ML estimates for real and hypothetical materials (not simulated directly)

formula  space group  system  functional  result
tetragonal La2Pt3ZnSb4  P-4m2  -  ML-r²SCAN  dip reflectance 48.1 %
monoclinic Y15NdO24  C2  -  ML-r2SCAN and HSE06  maximum thickness-shear-mode (TSM) coupling coefficient k² 0.0 %
monoclinic Ti8Zr2Ge  C2/m  -  ML-r²SCAN  spectral width of the hyperbolic regime 0.000 eV
Ca2Al2O5  Fmmm  -  ML-r2SCAN shifted to the HSE06 gap  Abbe value 55.3
BaMgZnS3  Pmn21  -  ML-r²SCAN  volume per atom 23.9 Å3/atom
cubic Zn(BrO3)2 (100) surface  Pa-3  -  ML-r²SCAN  occupied surface-state level above the bulk VBM 0.352 eV
cubic Ba3SrS  Pm-3m  -  ML-r2SCAN+rVV10  λ × ρ_0 43.7 ×10⁻¹⁶ Ω m²
monoclinic ZrCu7Si2O13  C2/c  T/K = 300  ML-r2SCAN+U  thermal-conductivity-weighted median phonon group velocity 2.57 km s⁻¹